Machine-learning estimates, not calculations

When I4/mcm Mo5Si3(100) on a Fm-3m TiC(100) substrate is calculated with ML-r²SCAN+rVV10, the work of separation per unit area is 3 J/m2.
We ran ML-r²SCAN+rVV10 on P2_13 RhSi(100) on a Pm-3m Mg3NF3(100) substrate (remark: this method failed a lab check: work of separation) and found that its work of separation per unit area is 1 J/m2.
When Fm-3m K2Te(111) on a P-3c1 Mg4Nb2O9(0001) substrate is calculated with ML-r²SCAN+rVV10, the work of separation per unit area is 0.8 J/m2.
When I41/amd YSi2(001) on Cmce Ga(001) is calculated with ML-r²SCAN+rVV10, the work of separation per unit area is 1.5 J/m2.
When Pm-3m TiIr3(110) on a P6_3/mmc Hf(10-11) substrate is calculated with ML-r²SCAN+rVV10, the work of separation per unit area is 6.2 J/m2.
When the NiAl(110)–Al-terminated Ta2AlC(0001) (211 MAX type) interface is calculated with ML-r²SCAN+rVV10 (remark: this method has passed no lab check, and failed one on pairs that react), the interface separation energy is 3.1 J/m2.
When C2/c Ta6S(001) on a Fm-3m TiN(100) substrate is calculated with ML-r²SCAN+rVV10, the work of separation per unit area is 2.4 J/m2.
We ran ML-r²SCAN+rVV10 on P6_3/mmc BN(0001) on a P2_12_12_1 BaGeO3(001) substrate and found that its work of separation per unit area is 0.4 J/m2.
When I-42d CdSnP2(100) on a Pca2_1 PtGeSe(010) substrate is calculated with ML-r²SCAN+rVV10, the work of separation per unit area is 1 J/m2.
When the La(001)–B-terminated Ta2B(001) (CuAl2 type) interface is calculated with ML-r²SCAN+rVV10 (remark: this method has passed no lab check, and failed one on pairs that react), the interface separation energy is 2.8 J/m2.
When P6_3/mmc PtSb(10-11) on a P2_1/m TaSe3(10-1) substrate is calculated with ML-r²SCAN+rVV10, the work of separation per unit area is 0.6 J/m2.
When Pnma SrCaGe(101) on a Pmc2_1 AlGaN2(010) [wurtzite (10-10)] substrate is calculated with ML-r²SCAN+rVV10, the work of separation per unit area is 2 J/m2.